A fitted model's guesses

Within ML-DFT (r2SCAN), trigonal Mg4AgPd3Au in P3m1, trigonal is found to have a Re(ε) at 633 nm of -12.0.
Within ML-DFT (r2SCAN), monoclinic SrZnTeO5 in C2/c, monoclinic is found to have a formation enthalpy with spin-orbit coupling of -1.88 eV/atom.
monoclinic GeAsTe3 in P21/m, monoclinic was studied in ML-r²SCAN+rVV10, where its ε_2 at 633 nm equals 32.0.
Within ML-r²SCAN shifted to the HSE06 gap, tetragonal Cd(AlH4)2 in P42nm, tetragonal is found to have a predicted absorption onset relative to the band gap of 0.817 eV.
monoclinic Na4MgWO6 in C2/m, monoclinic was studied in ML-r²SCAN+rVV10 shifted to the HSE06 gap, where its birefringence at a wavelength of 589 nm equals 0.063.
rhombohedral YAg3S3 in R-3, rhombohedral was studied in ML-DFT (r2SCAN), where its polaron effective mass m_p* (holes) equals 1.32 m_e.
Within ML-r²SCAN+rVV10, Cu(111) on a scheelite-type LiYF4(101) substrate (remark: this method failed a lab check) is found to have an equilibrium wetting angle θ_eq of 140 °.
tetragonal Ba3Y6Sn3Po2O21 in P4/mmm, tetragonal (at 300 K) was studied in ML-DFT (r2SCAN), where its lattice heat conductivity equals 2.72 W m-1 K-1.